Estimated by a model fitted to DFT

formula, method, remark, ideal work of separation (W_sep) [J/m^2]
rhombohedral Y2C(0001) on a tetragonal CuAlS2(110) substrate, ML-r²SCAN+rVV10, this method failed a lab check: work of separation, 1.9
tetragonal Nb4O5(101) on a trigonal Sc2C(10-10) substrate, ML-r²SCAN+rVV10, -, 2.6